Estimates from a network trained on simulations (not first-principles results).

According to ML-HSE06 hybrid DFT, the (101) AsGePZn surface [#9] (from the bulk band edges) has an ionization potential of 5.3 eV.

According to ML-r2SCAN meta-GGA, the (110) surface of YTaO4 [C2/c] (from the bulk band edges) has an ionization potential of 5.6 eV.

At the ML-r²SCAN+rVV10 level, the (11-20) BeMg4Se5 surface [#160] (from the bulk band edges) shows an ionization potential of 6.2 eV.

According to ML-r²SCAN+rVV10, the (101) As2GeSn surface [#6] (from the bulk band edges) has an ionization potential of 4.7 eV.

At the ML-r²SCAN+rVV10 level, the (001) Ba3NbOP3 surface [#62] (from the bulk band edges) shows an ionization potential of 3.3 eV.

According to ML-r2SCAN meta-GGA, the (100) In2S2Se surface [#109] (from the bulk band edges) has an ionization potential of 6.0 eV.

At the ML-r²SCAN+rVV10 level, the (114) C4H6CdN8 surface [#88] (from the bulk band edges) shows an ionization potential of 7.1 eV.

At the ML-r²SCAN+rVV10 level, the (100) HgSeTe4Zn4 surface [#44] (from the bulk band edges) shows an ionization potential of 5.3 eV.